Estimates, from a fitted model

Columns: ML-estimated θ_D [K]; ML-estimated average atomic volume [Å³]
La3 Pt4 Si4 [Immm, no. 71] 260 20
BaNd2NiS5 270 23
Pr4 Rh1 Yb1 150 31
S1 Sb1 Ti2 370 17.9
Au1.9Pd0.1Pb0.951 140 21
MgSb2 210 30
Ge1 Pd1 Se4 [C2/m, no. 12] 190 23
Ag1 Se2 Tm1 200 24
Al1 Hf1 Mg2 [Fm-3m, no. 225] 370 19.8
Cu1 O4 Rb1 V1 310 15.1
Ba0.85Ni0.04As12Ir3.96 300 19.0
Lu1 Ru3 Si2 400 15.1
Yb0.3Ca0.7 170 43
LuCsAs2 160 32
Ce2 Si1 Zn5 280 20
Ge1 Ta1 [P213, no. 198] 340 16.6